Rough figures, taken from calculations and perturbed at random

Compound  Case  Functional  Transition level above valence band (-1/-2) [eV]
monoclinic HfO2  pair made of barium substituting for hafnium and niobium substituting for hafnium (Ba(Hf)–Nb(Hf))  approximate HSE  4.11